Machine-learning estimates, not calculations

When the trigonal Ti3O (10-10)/orthorhombic Ag3Sn (100) interface is calculated with surrogate r2SCAN+rVV10, the work of separation is 2.45 J/m². We ran surrogate r2SCAN+rVV10 on the rutile IrO2 (110)/hexagonal TaB2 (0001) interface and found that its work of separation is 4.64 J/m².